Machine-learning estimates, not calculations

crystal  space group  case  method  remark  result
SiGe, ordered as zinc blende (the real alloy is random)  -  Be on Ge's site next to Ga on Si's site  estimated HSE06  -  pair binding energy at total charge -2 -0.42 eV
β-Si3N4  -  complex of Sn substituting for Si and Ta in place of one Si atom  ML-estimated HSE06  shallow levels aren't counted  location of ε(+1/-1) above the valence band edge 3.5 eV
sphalerite (ZnS)  -  single C interstitial immediately neighbouring one Zr atom in place of a host Zn atom  surrogate HSE06  shallow levels aren't counted  transition level above valence band (+2/+1) 1.51 eV
β-Ga2O3  -  F substituting for O immediately neighbouring the B-on-Ga substitution  ML-HSE06  -  binding energy (attraction positive) for B_Ga(0) + F_O(+1) → B_Ga–F_O(+1) 0.49 eV
cubic Sc2O3  -  first-neighbour pair formed by the O monovacancy and the Cu-on-Sc substitution  ML-predicted HSE06  -  energy released by the reaction Cu_Sc(-2) + v_O(0) → Cu_Sc–v_O(-2) 1.01 eV
3C-SiC  F-43m  one Mg atom in place of a host C atom and Ti substituting for Si on neighbouring sites  ML-estimated HSE06  shallow levels aren't counted  CBM-referenced depth of ε(+2/+1) 1.71 eV
BeO  P63mc  vanadium migration by the interstitial mechanism, wurtzite, charge +2  surrogate r²SCAN  -  migration barrier 1.98 eV
InGaZnO4  P2/m  Mg_Ga-Ti_Zn complex, an ordered alloy  surrogate HSE06  -  complex binding energy, Mg_Ga(-1) + Ti_Zn(+2) → Mg_Ga–Ti_Zn(+1) 0.77 eV